Machine-learning estimates for possibly hypothetical materials (not calculations)

With ML-r2SCAN, we obtain for orthorhombic Zr4ZnO2 (Cmcm, no. 63) an absorptive part of the interband relative permittivity at 0.75 eV of 40.